compound, space group, method, heat of formation [eV/atom]
C7H8N2, #82, ML-r2SCAN+rVV10, -0.01